Surrogate-model predictions for known or invented materials (not simulated directly).

When the (021) surface of BaZrF6 [C2/m] is calculated with ML-r²SCAN, the IP is 9.36 eV.

We ran ML-r²SCAN+U on the (001) surface of PbCa2(AsO4)2(OH)2 [C2/m] (from the bulk band edges) and found that its IP is 7.23 eV.

We ran ML-r²SCAN+rVV10 with HSE06 band edges on RuAl(110) on BeAl2O4(100) (olivine structure) and found that its n-type Schottky barrier height is 5.03 eV.

When the Sc3Si5/CdSe (10-10) interface is calculated with ML-r²SCAN, the specific interface energy γ_i is -0.48 J/m^2.

When RhOsSbTeS2 [P-1] is calculated with ML-r²SCAN+rVV10, the average lattice thermal conductivity κ_L at room temperature without isotope scattering (Boltzmann transport equation, r2SCAN) is 18.0 W/(m·K).

We ran ML-r²SCAN+rVV10 on tetragonal NbPd3 (001) on top of cubic Sc4C3 (110) (remark: this method failed a lab check) and found that its work of separation is 3.46 J/m^2.

When CsCl-type HoMg (110) deposited on hexagonal GdInO3 (11-20) is calculated with ML-r²SCAN+rVV10 with HSE06 band edges (remark: this method failed a lab check; 4f levels left out), the n-type Schottky barrier height is -0.01 eV.

We ran ML-HSE06 with spin–orbit coupling on a ZnSe0.3125S0.6875/Ga0.8125Al0.1875As heterostructure, pseudomorphic on GaAs(110) (remark: this method failed a lab check) and found that its conduction band offset (Al0.1875Ga0.8125As relative to ZnS0.6875Se0.3125) is 0.18 eV.

When Li in Ta at 600 K is calculated with ML-r²SCAN, the Gibbs free energy of grain boundary segregation is -0.89 eV.

We ran ML-r²SCAN on a dilute As solute in Pd [Fm-3m] and found that its solution energy relative to the elemental solute is -0.95 eV.

We ran an ML model of the study of adsorption in HSE06 (starting from r²SCAN+rVV10's structures) on the (10-11) surface of Th2CSe [R-3m] and found that its chlorine adsorption energy calculated with the HSE06 hybrid functional is -2.86 eV.

We ran ML-r²SCAN on melt-quenched amorphous Si0.97Ti0.03O1.24N0.51 (remark: a learned potential made the glass) and found that its form. energy is -2.28 eV per atom.

We ran ML-r²SCAN on TaTiNi5Ir [Pmm2] and found that its intrinsic resistivity at 300 K is 26.9 uOhm cm.

When a Ta3Se4(10-10) slab [P63/m] is calculated with an ML model of the study of adsorption in HSE06 (starting from r²SCAN's structures), the oxygen adsorption energy calculated with the HSE06 hybrid functional is -2.66 eV.

We ran ML-r²SCAN on the (133) surface of Lu2Rh4IrB4 [Fmmm] and found that its surface energy is 2.13 J/m^2.

When amorphous SiO2/HfO2 with an oxide layer of 75% Pa and 25% Te is calculated with ML-r²SCAN (remark: a learned potential made the glass; this method failed a lab check; the HfO2 is largely crystalline), the ΔV_th is -0.392 V.

We ran ML-r²SCAN+rVV10 on CsSc(NH2)4 [P4/n] and found that its ΔE_f is -0.66 eV per atom.

When La9Sc6Ru10 [R-3c] is calculated with ML-r²SCAN, the B_0 is 75 GPa.

When Sn3GeTeS3 [P4/m] is calculated with ML-r²SCAN+rVV10, the α_V/3 at room temperature is 17.4 ×10⁻⁶ K⁻¹.

When Zn3SbN [Pna21] is calculated with ML-r²SCAN, the G is 39.5 GPa.

When the (010) surface of SnGeTeSe [Cm] is calculated with ML-r²SCAN, the surface energy is 0.26 J/m^2.

We ran ML-r²SCAN on Fe2PdZn9 [R-3m] and found that its G is 50 GPa.

We ran ML-r²SCAN on melt-quenched amorphous La2O3–SiO2 (56.2 mol% La2O3, 43.8 mol% SiO2) (remark: a learned potential made the glass) and found that its form. energy is -3.47 eV per atom.

When amorphous As29S9Se62 is calculated with ML-r²SCAN+D3 (remark: a learned potential made the glass), the form. energy is 0.00 eV per atom.